Surrogate-model predictions

compound; theory; remark; work of separation [J/m²]
tetragonal TiAl₃(001)/trigonal HfS₂(0001) junction; ML-r2SCAN+rVV10; this method failed a lab check: work of separation; 1.18